Estimates for ideal, clean interfaces

[ML-r2SCAN+rVV10] Fd-3m LaRh2(111) on Fddd TiSi2(001): work of separation = 3.06 J/m²
[ML-r2SCAN+rVV10] Ba(110) on a WB(110) substrate (remark: this method has passed no lab check, and failed one on pairs that react): work of separation = 2 J/m²
[ML-r2SCAN+rVV10] Sn(100) on a LiYF₄(112) substrate (remark: this method failed a lab check: a work of adhesion's change between two substrates): work of separation = 0.28 J/m²
[ML-r2SCAN+rVV10] cubic AuZn(100) on a cubic ScAl₃(100) substrate: work of separation = 2.75 J/m²
[ML-r2SCAN+rVV10] K(110) on CaMoO4(001) (scheelite structure) (remark: this method failed a lab check: a work of adhesion's change between two substrates): work of separation = 0.64 J/m²
[ML-r2SCAN+rVV10] cubic YPt₃(110) on a cubic BaZrO₃(100) substrate (remark: this method failed a lab check: work of separation): work of separation = 1.96 J/m²
[ML-r2SCAN+rVV10] tetragonal ZrH₂(101) on a tetragonal LaOBr(001) substrate (remark: this method failed a lab check: work of separation): work of separation = 0.39 J/m²
[ML-r2SCAN+rVV10] cubic CoSi(110) on a monoclinic Ni₅Ge₃(100) substrate: work of separation = 3.56 J/m²
[ML-r2SCAN+rVV10] hexagonal Ho(101̄0) on a cubic SrMg(100) substrate: work of separation = 1.72 J/m²
[ML-r2SCAN+rVV10] cubic SnTe(111) on an orthorhombic MgB₄(100) substrate: work of separation = 0.68 J/m²
[ML-r2SCAN+rVV10] I-42d CdSiAs2(110) on Fm-3m LuN(100): work of separation = 0.66 J/m²
[ML-r2SCAN+rVV10] cubic ThSe(100) on a cubic RbF(100) substrate (remark: this method failed a lab check: work of separation): work of separation = 0.42 J/m²
[ML-r2SCAN+rVV10] La(111) on a VN(110) substrate (remark: this method has passed no lab check, and failed one on pairs that react): work of separation = 3.21 J/m²
[ML-r2SCAN+rVV10] cubic Pb(100) on an orthorhombic TiP₂S₆(110) substrate (remark: this method failed a lab check: work of separation): work of separation = 0.39 J/m²
[ML-r2SCAN+rVV10] cubic BeTe(100) on a cubic CaTe(100) substrate: work of separation = 0.5 J/m²
[ML-r2SCAN+rVV10] hexagonal Ti(0001) on a cubic CoSi₂(110) substrate: work of separation = 4.84 J/m²
[ML-r2SCAN+rVV10] AgMg(110) on a Pt-ended PtCoO₂(0001) substrate (remark: this method has passed no lab check, and failed one on pairs that react): work of separation = 4.3 J/m²
[ML-r2SCAN+rVV10] Fm-3m Ag(100) on P63/m Si3N4(10-10) (remark: this method failed a lab check: work of separation): work of separation = 1.51 J/m²
[ML-r2SCAN+rVV10] cubic Mo₃Ge(100) on a cubic MgPd(100) substrate: work of separation = 3.6 J/m²
[ML-r2SCAN+rVV10] cubic FeRh(110) on a cubic ScB₁₂(110) substrate: work of separation = 4.54 J/m²
[ML-r2SCAN+rVV10] tetragonal CaWO₄(112) on a trigonal SiO₂(011̄1) substrate: work of separation = 1.33 J/m²
[ML-r2SCAN+rVV10] cubic Cu(111) on an orthorhombic As₂O₅(101) substrate (remark: this method failed a lab check: work of separation): work of separation = 1.55 J/m²
[ML-r2SCAN+rVV10] rhombohedral LaCuO₃(011̄2) on a cubic Ir₃Ge₇(100) substrate: work of separation = 3.18 J/m²
[ML-r2SCAN+rVV10] rhombohedral Ba₃As₂O₈(011̄5) on a cubic SrTiO₃(100) substrate: work of separation = 1.08 J/m²
[ML-r2SCAN+rVV10] tetragonal Nb₃B₂(110) on a tetragonal Cs₂HgO₂(001) substrate (remark: this method failed a lab check: work of separation): work of separation = 0.63 J/m²
[ML-r2SCAN+rVV10] cubic NiAl(111) on an orthorhombic Co₂Si(101) substrate: work of separation = 4.31 J/m²
[ML-r2SCAN+rVV10] orthorhombic Y₃Ge₅(001) on a cubic ZnRh₂O₄(110) substrate (remark: this method failed a lab check: work of separation): work of separation = 3.79 J/m²
[ML-r2SCAN+rVV10] cubic ErAs(100) on a monoclinic NdS₂(100) substrate (remark: this method failed a lab check: work of separation): work of separation = 1.48 J/m²
[ML-r2SCAN+rVV10] hexagonal Ti₃AlC₂(0001) on a monoclinic MoTe₂(001) substrate: work of separation = 2.26 J/m²
[ML-r2SCAN+rVV10] tetragonal Cu₂CdGeTe₄(001) on an orthorhombic Ba₂In₂O₅(100) substrate: work of separation = 2.01 J/m²
[ML-r2SCAN+rVV10] CuPd(110) on a MgTiO₃(101̄4) substrate (remark: this method failed a lab check: a work of adhesion's change between two substrates): work of separation = 1.1 J/m²
[ML-r2SCAN+rVV10] tetragonal Mo₂N(100) on a cubic Pt(110) substrate: work of separation = 4.05 J/m²